# Output of a DFT surrogate

Mn3SbN (manganese antimony nitride) (P-4m2, #115), (001)-oriented surface by ML-r²SCAN → surface energy 0.72 J m⁻²
Ba2AsTe4 (P2_1/m, #11) by ML-r2SCAN+rVV10 → Drude plasma frequency 2.88 eV
β-Al0.5Ga1.5O3/β-Al1.5Sc0.5O3 interface, (010) orientation, at the in-plane lattice constant of β-Ga2O3 by an ML model of a dielectric-dependent hybrid + spin-orbit coupling (remark: this method failed a lab check) → CBO (second layer relative to the first layer) 1.35 eV
In0.8125Ga0.1875As0.75Sb0.25/In0.1875Al0.5Ga0.3125As0.25Sb0.75 interface, (001) orientation, at the in-plane lattice constant of GaAs by ML-HSE06 + spin-orbit coupling (remark: this method failed a lab check) → CBO (second layer relative to the first layer) 0.64 eV
Al4SbAs3 (P-43m), Se on Sb's site by ML-DD-RSH-CAM (remark: further charges may be stable) → (+1/0) CTL above the VBM 1.46 eV
Rh2MnGa (Fm-3m, #225), (100)-oriented surface by ML-r²SCAN → work function 4.11 eV
Ti4NbC3N2 (R-3m) by ML-r²SCAN → shear modulus μ 212 GPa
BaMnSb2 (P4/nmm), (001) surface by ML-r2SCAN+rVV10 → surface energy 0.89 J m⁻²
Sr2As4NF27 (Pmmn) by ML-r2SCAN+rVV10 → conduction-band effective mass 10.4 mₑ
Cu2WO4 (P-1, #2), C replacing O by ML-r2SCAN with HSE06 band edges (remark: further charges may be stable) → (0/-1) CTL above the VBM 0.79 eV
Ca4Ni12As5P5 (I-4m2) by ML-r²SCAN → shear modulus μ 51 GPa
Rb4TiCd2O6 (P-1, #2), neutral O monovacancy, O-rich by ML-r²SCAN → defect formation enthalpy ΔHf 3.49 eV
HgZn2S3 (Fdd2), Li on Zn's site, in the growth that favours it most by ML-r2SCAN with HSE06 band edges (remark: further charges may be stable) → formation energy with the Fermi level at midgap 0.12 eV
solid solution of calcium in cobalt at a temperature of 800 K by ML-r²SCAN → intergranular segregation free energy -1.47 eV
TiNi3 on Si(110) by ML-r2SCAN with HSE06 band edges (remark: this method failed a lab check) → φBn 0.50 eV
TiGa3 contact on Si(100), with Sr segregated at the interface by ML-r2SCAN with HSE06 band edges (remark: this method failed a lab check) → φBn 0.22 eV
CaY2HfS6 (Fdd2) by ML-r2SCAN+rVV10 → shear modulus μ 33.3 GPa
SrCoSi (I4_1md, #109), (110)-oriented surface by an ML model of the study of adsorption in HSE06+D4 (starting from r2SCAN+rVV10's structures) → adsorption energy ΔE_O calculated with HSE06+D4 -1.68 eV
LiSb3O8 (P2_1/c, #14), (10-1)-oriented surface, from the bulk band edges by ML-r²SCAN → valence band maximum below the vacuum level 8.29 eV
Cs2Sc2TiSe6 (C2/m, #12) by ML-r2SCAN and r2SCAN+rVV10 → static dielectric constant 22.2
CaAu2Ge2 (I4/mmm) by ML-r²SCAN → intrinsic resistivity at 300 K 20.4 micro-ohm cm
C15H18O5S2 (Cc) by ML-HSE → predicted energy gap 4.57 eV
Zn4NiO5 (P1, #1), (10-2)-oriented surface, from the bulk band edges by ML-HSE → valence band maximum below the vacuum level 6.44 eV
ScIr2 contact on 4H-SiC(0001) by ML-r2SCAN with HSE06 band edges (remark: this method failed a lab check) → φBn 1.40 eV
YZr2VO8 (P-31m, #162), (11-21)-oriented surface by ML-r²SCAN → valence band maximum below the vacuum level 7.02 eV
Sr4GeSiS8 (P31m, #157) by ML-r²SCAN → predicted energy gap 2.49 eV
Bi4Ti3O12 (BIT) (I-43d, #220), Sn replacing Bi by ML-HSE (remark: further charges may be stable) → (0/-1) CTL above the VBM 2.26 eV
Ni-Y-B glass (20 at.% Y and 17 at.% B, balance Ni) by ML-r²SCAN (remark: a learned potential made the glass) → density 7.17 g cm⁻³
SmPtGe2 (Immm) by ML-r²SCAN → formation enthalpy -0.96 eV/atom
HfOs on Ge(110) by ML-r²SCAN → areal energy density of the interface 0.99 J m⁻²
NaCoTiSe3 (P2_1/m, #11), Co diffusing interstitially, ion charge: 1, path: the easiest by ML-HSE06 on a learned potential's paths → Em 0.65 eV
Si/Y0.8Ga0.2O1.5 interface by ML-r2SCAN with hybrid band edges (remark: a learned potential made the glass; this method failed a lab check) → conduction band offset (insulator minus the semiconductor) 1.43 eV